Estimated by a model fitted to DFT

ML-predicted HSE06 gives Ba on the Si sublattice adjacent to substitutional S on the C site in 3C-SiC (F-43m) a binding energy when E_F lies at the conduction band's bottom of 2.35 eV.

estimated HSE06 gives Sn at a site normally held by Zn immediately neighbouring the Cd_Zn substitutional defect in B4 ZnO a binding energy of the +2 complex of 0.12 eV.

ML-predicted HSE06 gives carbon at a silicon site next to an iodine atom occupying a nitrogen site in beta-Si3N4 (P63/m) a binding energy of the pair in charge state +1 of 3.1 eV.

estimated HSE06 predicts that a nearest-neighbor pair of an O_i interstitial and tin in place of one germanium atom in tetragonal GeO2 has a binding energy (positive if they attract) (Fermi level at the valence band's top) of 0.01 eV.

ML-HSE06 gives a complex of Na at an interstitial site and C occupying one O site at nearest-neighbour separation in θ-Al2O3 an equilibrium binding energy at mid-gap of 0.45 eV.

ML-HSE06 predicts that Sc on Si's site next to Se on O's site in low quartz (SiO2) has a reaction energy gain for Sc_Si(+1) + Se_O(+2) + h⁺ → Sc_Si–Se_O(+4) of 4.58 eV.

ML-estimated HSE06 predicts that the Mg_Zr-Mn_i pair in monoclinic ZrO2 (P21/c) has a binding energy associated with Mg_Zr(-2) + Mn_i(+2) → Mg_Zr–Mn_i(0) of 1.71 eV.

ML-HSE06 predicts that Ga on the Mg sublattice immediately neighbouring interstitial N in rock-salt MgO has a stabilization energy of the pair in Ga_Mg(+1) + N_i(-1) → Ga_Mg–N_i(0) of 0.87 eV.

estimated HSE06 gives a nearest-neighbor pair of S replacing a Ge atom and P substituting for Ge in germanium a binding energy of the pair in charge state +1 of 0.92 eV.

ML-HSE06 predicts that Ca on In's site next to Ti on In's site in cubic In2O3 has an energy released by the reaction Ca_In(+1) + Ti_In(+1) → Ca_In–Ti_In(+2) of 0.08 eV.

ML-estimated HSE06 gives substitutional Si on the Ga sublattice next to a C atom at an interstitial site in wurtzite GaN (P63mc) an energy released by the reaction Si_Ga(+1) + C_i(0) → Si_Ga–C_i(+1) of 0.4 eV.

ML-estimated HSE06 gives a complex of arsenic at a carbon site and an antimony atom occupying a carbon site in C (Fd-3m) a charge-neutral pair binding energy of -0.34 eV.

estimated HSE06 predicts that a single Ga atom replacing P paired with one S atom in place of a host P atom at nearest-neighbour distance in cubic InP (F-43m) has a binding energy of the -1 complex of 0.55 eV.

ML-HSE06 predicts that Nb substituting for Hf and a single C atom replacing Hf on neighbouring sites in monoclinic HfO2 has a binding energy with pair and constituents neutral of 0.4 eV.

ML-predicted HSE06 predicts that a complex of C substituting for O and a Zn atom occupying a Si site in hafnon, HfSiO4 has a complex binding energy, C_O(+2) + Zn_Si(-2) → C_O–Zn_Si(0) of 3.13 eV.

ML-HSE06 gives Ge occupying one Ca site immediately neighbouring an empty F lattice site in CaF2 (Fm-3m) a fixed-charge binding energy (q = -2) of 1.78 eV.

ML-estimated HSE06 predicts that a P_Ga substitution paired with a C atom at an interstitial site in β-Ga2O3 has a binding energy (positive if they attract) (P_Ga(0) + C_i(0) → P_Ga–C_i(0)) of 1.7 eV.

ML-estimated HSE06 predicts that interstitial C next to interstitial Cr in diamond cubic Si (Fd-3m) has a binding energy with pair and constituents neutral of 2.21 eV.

ML-HSE06 gives Be on the Cd sublattice and a single I atom replacing Te side by side in cubic CdTe an energy released by the reaction Be_Cd(0) + I_Te(+1) → Be_Cd–I_Te(+1) of 0.01 eV.

surrogate HSE06 gives a complex of one Zn atom in place of a host La atom and one Sc atom in place of a host La atom at nearest-neighbour separation in hexagonal La2O3 a charge-neutral pair binding energy of 0.26 eV.

ML-HSE06 predicts that the Sn_Zn-Cr_i complex in zinc-blende ZnS (F-43m) has a complex binding energy for total charge -1 of 0.83 eV.

ML-predicted HSE06 gives an Y atom occupying a Be site next to a V_O vacancy in wurtzite BeO a neutral binding energy of 4.23 eV.

ML-HSE06 gives Na on Hf's site next to interstitial Fe in HfZrO4 (Pc) (an ordered alloy) an energy gain upon Na_Hf(-3) + Fe_i(+2) → Na_Hf–Fe_i(-1) of 1.86 eV.

surrogate HSE06 predicts that Al in place of one Y atom paired with an extra, interstitial K atom in cubic Y2O3 (Ia-3) has a pair binding energy (Al_Y(-1) + K_i(+1) → Al_Y–K_i(0)) of 0.81 eV.